Machine-learning estimates, not calculations

| formula | symmetry | system | theory | result |
|---|---|---|---|---|
| zincblende carborundum | - | scandium substituting for carbon adjacent to boron substituting for silicon (Sc_{C}–B_{Si}) | ML-predicted HSE06 hybrid DFT | binding energy (positive if they attract) (B_Si(0) + Sc_C(+2) → B_Si–Sc_C(+2)) 2.73 eV |
| C | Fd-3m | Be on C's site next to interstitial Cu | ML-predicted HSE06 hybrid DFT | binding energy (positive if they attract) (Be_C(-1) + Cu_i(+1) → Be_C–Cu_i(0)) 3.17 eV |
| indium(III) phosphide | - | hydrogen interstitial adjacent to lutetium substituting for indium (H_{i}–Lu_{In}) | ML-HSE06 hybrid DFT | binding energy (positive if they attract) (between neutral defects) 0.21 eV |
| 2H-tungsten(IV) selenide | - | phosphorus substituting for tungsten adjacent to nitrogen substituting for selenium (P_{W}–N_{Se}) | ML-predicted HSE06 hybrid DFT | binding energy (positive if they attract) (Fermi level at the valence band's top) 0.19 eV |
| gallium(III) nitride | - | zinc substituting for gallium adjacent to tellurium substituting for nitrogen (Zn_{Ga}–Te_{N}) | ML-HSE06 hybrid DFT | binding energy (positive if they attract) (between neutral defects) 3.82 eV |
| rutile stannic oxide | No. 136 | copper interstitial adjacent to arsenic substituting for tin (Cu_{i}–As_{Sn}) | ML-predicted HSE06 hybrid DFT | binding energy (positive if they attract) (As_Sn(+1) + Cu_i(+1) → As_Sn–Cu_i(+2)) 0.05 eV |
| elemental silicon | - | lithium interstitial adjacent to substitutional boron (Li_{i}–B_{Si}) | surrogate HSE06 hybrid DFT | binding energy (positive if they attract) (between neutral defects) 1.48 eV |
| β-Ga2O3 | C2/m | C on O's site next to Sc on Ga's site | surrogate HSE06 hybrid DFT | binding energy (positive if they attract) (C_O(+2) + Sc_Ga(0) → C_O–Sc_Ga(+2)) -0.15 eV |
| gallium(III) arsenide | - | arsenic-site vacancy adjacent to lanthanum substituting for gallium (V_{As}–La_{Ga}) | ML-estimated HSE06 hybrid DFT | binding energy (positive if they attract) (between neutral defects) 1.18 eV |
| quartz (silicon dioxide) | No. 154 | yttrium substituting for silicon adjacent to beryllium substituting for silicon (Y_{Si}–Be_{Si}) | estimated HSE06 hybrid DFT | binding energy (positive if they attract) (Be_Si(0) + Y_Si(0) → Be_Si–Y_Si(0)) 2.68 eV |
| wurtzite AlN | P63mc | P on Al's site next to interstitial N | surrogate HSE06 hybrid DFT | binding energy (positive if they attract) (P_Al(+2) + N_i(0) → P_Al–N_i(+2)) 0.67 eV |
| fluorite calcium difluoride | - | sodium substituting for calcium adjacent to nitrogen substituting for fluorine (Na_{Ca}–N_{F}) | estimated HSE06 hybrid DFT | binding energy (positive if they attract) (N_F(+1) + Na_Ca(-1) → N_F–Na_Ca(0)) 0.92 eV |